Mg2Tl3F7 (I4/mmm, No. 139) by ML-DFT-HSE06 → electronic permittivity 3.13